Predictions of a model fitted to DFT for real and hypothetical materials (not calculations)

Crystal	Symmetry	Case	Method	Remark	Result
amorphous Sc85La15 oxide	-	-	ML-r²SCAN+rVV10	a learned potential made the glass	Young modulus 125 GPa
orthorhombic Zr₂NbO₂N	Amm2	(100) surface plane	ML-r2SCAN	-	E_surf 1.92 J m⁻²
K2V8O21	C2/m	N on O's site	ML-HSE06	further charges may be stable	(0/-) CTL above the VBM 1.73 eV
Ta8B11	Imm2	-	ML-r2SCAN	-	ΔEf -0.82 eV per atom
CuMg3Au3Ni2	P-62m	-	ML-r2SCAN	-	elastic shear modulus 41.0 GPa
Hg(NO3)2	Pmn21	(010) surface	ML-r²SCAN+U	-	E_vac − E_VBM 8.15 eV
Ti/4H-SiC(000-1) interface	-	-	ML-r2SCAN	-	areal energy density of the interface -1.45 J m⁻²
amorphous Al73Ba20B7 oxynitride with 14% N	-	-	ML-r2SCAN	a learned potential made the glass	static dielectric constant 9.7
interface between crystalline Mo₃W and a-SiO₂	-	-	ML-r2SCAN	a learned potential made the glass; this method failed a lab check	effective work function 4.16 eV
amorphous Si35S65	-	-	ML-r²SCAN+rVV10	a learned potential made the glass	ΔE_form -0.60 eV per atom
monoclinic Ca₂Au₃Ga₂	C2/m	(110) surface plane	ML-BEEF-vdW, on RPBE's structures	-	BEEF-vdW oxygen adsorption energy E_ads -1.04 eV
tetragonal GeO₂(100)/orthorhombic BaI₂(100) interface, coincidence cell 2	-	-	ML-r²SCAN+rVV10 with HSE06 band edges	-	barrier height for holes going from GeO₂ to BaI₂ -2.19 eV
monoclinic Y₄Sb₉Ga₂₄	C2/m	(010) surface plane	ML-PBEsol	-	work function 4.24 eV
glassy Ge₀.₆₉Al₀.₂₁Sc₀.₁O₁.₃₄₂N₀.₃₃₅	-	-	ML-r2SCAN	a learned potential made the glass	predicted band gap including tail states 2.97 eV
tetragonal Sr₄Ni₃RuSi₄	P-4m2	(001) surface plane	ML-RPBE	-	RPBE ΔE_ads(*N) -0.62 eV
orthorhombic CuSe₂(010)/tetragonal BaTiO₃(100)	-	-	ML-r²SCAN+rVV10 with HSE06 band edges	this method failed a lab check	ΦBn 1.70 eV
Pd5PtCu6	Cmmm	(100) surface	ML-r2SCAN	-	work function 4.92 eV
monoclinic Bi₂MgMnS₄Cl₂	C2/m	-	ML-HSE06	-	predicted energy band gap 2.39 eV
orthorhombic Ce₂Zr₃Mn₄Ge₅	Cmcm	(010) surface plane	ML-RPBE	-	RPBE ΔE_ads(*S) -2.55 eV
trigonal LiThTa₄N₇	P-3m1	-	ML-r2SCAN	-	elastic shear modulus 108 GPa
glassy 48.1B₂O₃–51.9ZnO (mol%)	-	-	ML-r²SCAN+rVV10	a learned potential made the glass	ΔE_form -2.24 eV per atom
RbCdNiCl6	C2	-	ML-r²SCAN+U+rVV10	-	me* 10.1 m0
trigonal RaBa₂F₆	P-31m	-	ML-r²SCAN+U	-	hole eff. mass 6.2 m0
aluminum containing dissolved molybdenum at 400 kelvin	-	-	ML-r2SCAN	-	grain-boundary segregation free energy ΔG_seg -0.36 eV
monoclinic Ba₅In₂Te₄N₄	C2/m	-	ML-HSE06	-	predicted energy band gap 1.60 eV
cubic YSe(100) on a cubic YNiSb(100) substrate	-	-	ML-r²SCAN+rVV10	this method failed a lab check	work of separation 1.50 J m⁻²
trigonal Ba₃HgNb₂O₉	P-3m1	(10-12) surface plane	ML-r2SCAN	-	E_surf 0.83 J m⁻²
interface between GaPt and a-HfO₂	-	-	ML-r2SCAN	a learned potential made the glass	ideal work of separation with unrelaxed surfaces 1.25 J m⁻²
Re(0001) on C(111) (diamond structure)	-	-	ML-r²SCAN+rVV10	this method failed a lab check	work of separation 2.63 J m⁻²
MnSi on GaAs(110)	-	-	ML-r2SCAN	-	areal energy density of the interface 2.20 J m⁻²
monoclinic BVO₄	C2	(10-1) surface plane	an ML model of the study of adsorption in HSE06 (starting from r²SCAN's structures)	-	E_ads of NH₃ (HSE06) -1.22 eV
orthorhombic Ca₄Mg₅Zn₆O₁₅	Immm	(010) surface plane	ML-RPBE	-	RPBE ΔE_ads(*H) 0.12 eV